AgPdAs2O7 (C2) by ML-r2SCAN → electron effective mass 2.21 electron masses
Ba(110)/Sc2Si2O7(111) stack by ML-r²SCAN+rVV10 with HSE06 band edges → electron barrier 1.14 eV
TiHf2O6 (C2/m), neutral V_O center, at the O-rich extreme by ML-r²SCAN+rVV10 → formation energy 5.96 eV
CaSeP (P21/c) by ML-r2SCAN → electronic permittivity by r2SCAN 7.27
Ti3Zr11CN7 (P-6m2) by ML-PBEsol → shear modulus 96 GPa
Zr6GeSb2 (P-62m) by ML-r2SCAN → formation energy -0.79 eV per atom
AlCdAsS (R3m), neutral V_As center, at the As-rich extreme by ML-r²SCAN+rVV10 → formation energy 4.11 eV
CsCl-type HoMg(100) on rhombohedral InF3(0001) by ML-r²SCAN+rVV10 with HSE06 band edges (remark: this method failed a lab check; 4f levels left out) → electron barrier -0.07 eV